Estimates for ideal, clean interfaces

When monoclinic ZrS3(001) with a MgCu2-type HfMo2(100) overlayer is calculated with surrogate r2SCAN+rVV10 (remark: this method failed a lab check: work of separation), the work of separation is 2.87 J/m².
We ran surrogate r2SCAN+rVV10 on orthorhombic YSi(111) with a body-centered cubic Ta(100) overlayer and found that its work of separation is 2.86 J/m².
We ran surrogate r2SCAN+rVV10 on tetragonal PtS(101) with a cubic LaPd3(110) overlayer (remark: this method failed a lab check: work of separation) and found that its work of separation is 2.36 J/m².
We ran surrogate r2SCAN+rVV10 on face-centered cubic Rh(100) with an anti-ThCr2Si2-type Gd2BiO2(101) overlayer and found that its work of separation is 2.48 J/m².